# Surrogate-model predictions

With ML-r2SCAN+U, we obtain for Cr2Ga4Mn3O12 in C2/m, #12 a crystal density of 5.38 g cm⁻³. With ML-r2SCAN, we obtain for Mg3HgS4 in Pmn2_1, #31 a crystal density of 3.51 g cm⁻³.